ML-r2SCAN+U gives the (10-1) surface of Rb2Cu3O4 in C2/m (from the bulk band edges) an ionization energy of 3.36 eV.

ML-HSE06 hybrid DFT predicts that a (10-110)-oriented surface of rhombohedral GeIn2Se4 in R-3m (from the bulk band edges) has an ionization energy of 5.41 eV.

ML-HSE06 hybrid DFT predicts that a (010)-oriented surface of monoclinic LuNbO4 in C2/c (from the bulk band edges) has an ionization energy of 8.61 eV.

ML-r2SCAN+U predicts that a (010)-oriented surface of monoclinic NH4NaMnAs2O7·3H2O in Cc (from the bulk band edges) has an ionization energy of 5.48 eV.